a-Mg0.85Pb0.15O / ML-r²SCAN+rVV10 (remark: a learned potential made the glass) / elastic modulus (E): 96 GPa
Sr(001) on RhSi(001) (FeSi structure) / ML-r²SCAN+rVV10 (remark: this method failed a lab check) / work of interfacial separation per unit area: 2.04 J/m^2
a-La2O3-GeO2-TiO2-Ta2O5 (30.7 mol% TiO2, 25.3 mol% La2O3 and 8 mol% Ta2O5, balance GeO2) / ML-DFT (r2SCAN) (remark: a learned potential made the glass) / zero-frequency dielectric constant: 18.7
a-GeO2-Lu2O3-Sc2O3-HfO2 (23.5 mol% Lu2O3, 12.1 mol% HfO2 and 10.7 mol% Sc2O3, balance GeO2) / ML-DFT (r2SCAN) (remark: a learned potential made the glass) / zero-frequency dielectric constant: 13.0
LaPd3S4 (Pm-3n), (110) slab / ML-DFT (r2SCAN) / work function Φ: 4.95 eV
Ti3Cr2Ge3Mo2O24 (P3m1), (11-20) slab / ML-DFT (r2SCAN) / E_vac − E_VBM: 8.08 eV
RbCaMn2As2 (P3m1) / ML-r²SCAN+rVV10 / hole effective mass m_h*: 0.85 m0
Cr (chromium) (I-43m), Sc in dilute solid solution / ML-DFT (r2SCAN) / heat of solution with respect to the pure elemental solute: 1.30 eV
1L MoSSe (S side down) in contact with WSi2(110) / ML-r²SCAN+rVV10 with HSE06 band edges (remark: this method failed a lab check) / Φ_Bn: 0.44 eV
cubic hafnium tungstate, silicon dopant on a hafnium site (SiHf) / ML-r²SCAN with HSE06 band edges (remark: further charges may be stable) / (0/1-) defect level above the top of the valence band: 4.69 eV
GeS (germanium monosulfide) (Pnma), antimony dopant on a sulfur site (SbS) / an ML model of the study of a defect (r²SCAN+rVV10, against HSE06's band edges) (remark: further charges may be stable) / energy of formation of the defect with the Fermi energy at the gap centre, in the growth limit that favours it: 0.96 eV
crystalline VWN2 gate electrode on HfO2, with 4.5 O/nm² at the interface / ML-DFT (r2SCAN) (remark: a learned potential made the glass; this method failed a lab check) / metal gate effective work function: 5.04 eV
C26H32Cl4N4O2Pt (P-1) / ML-r²SCAN+rVV10 / average electron effective mass: 7.6 m0
Mg4Cd2Ag3Ge6 (P321) / ML-DFT (r2SCAN) / formation energy: -0.02 eV per atom
a-Al0.82Si0.18O0.97N0.41 / ML-r²SCAN+rVV10 (remark: a learned potential made the glass) / elastic modulus (E): 177 GPa
Zr11VO24 (P1), neutral O vacancy, O-rich / ML-r²SCAN+U / E_form: 4.43 eV